These calculated values have been blurred a little, so none is exact

Compound & Case & Functional & E_b for neutral pair from neutral constituents (energy cost of separating the pair) [eV] \\
\hline
monoclinic HfO2 & complex of a substitutional tin impurity at the hafnium site and a substitutional lanthanum impurity at the hafnium site (Sn(Hf)–La(Hf)) & approximate DFT-HSE06 & 0.36 \\